These calculated values have been blurred a little, so none is exact.

Here the E(Ga site, 4th atomic layer of GaAs) − E(main interface site) for Sn_Al or Sn_Ga at the AlAs/GaAs(001) interface (1.56×10¹⁴ cm⁻²) is given by approximate r²SCAN as about 0.11 eV.
Next is the GaP/Si(001) heterojunction with Sn replacing an interfacial Si atom (1.69×10¹⁴ cm⁻²), where approximate HSE puts the substitutional impurity energy in the third atomic plane of silicon, referenced to the principal interface site at 0.1 eV.
Turning to substitutional S on Ge or Si sites at the Si0.75Ge0.25/Si(001) interface (1.69×10¹⁴ cm⁻²) (remark: the alloy is an ordered stand-in), the approximate HSE E_rel (Ge site, Si0.75Ge0.25 atomic layer 2, main interface site = 0) amounts to 0.0 eV.
Here the ΔE (substituting for Si in Si atomic layer 7, with respect to the main interfacial site) for the GaP/Si(001) heterojunction with B replacing an interfacial Si atom (1.69×10¹⁴ cm⁻²) is given by approximate r²SCAN as 0.24 eV.
In approximate HSE, the energy difference ΔE (Si site in the bulk-like region of Si0.5Ge0.5 minus main interfacial site) associated with substitutional Sn on Ge or Si sites at the Si0.5Ge0.5/Ge(001) interface (1.55×10¹⁴ cm⁻²) (remark: the alloy is an ordered stand-in) is 0.02 eV.
Property: relative energy (Ge-site substitution in the 6th Si0.75Ge0.25 atomic layer vs. main interfacial site); system: N in place of Ge or Si at the interface of Si on Si0.75Ge0.25(001) (1.66×10¹⁴ per cm²) (remark: another sort of site lies lower; the alloy is an ordered stand-in; a nearly equal site gives another shift); approximate r²SCAN value: 0.0 eV.
The predicted total energy with the impurity replacing Ge in the interior of Ge minus that with it at the main interface site for Sb_Ge or Sb_Si at the Ge/Si(111) interface (1.95×10¹⁴ cm⁻²), using approximate r²SCAN, is 0.21 eV.
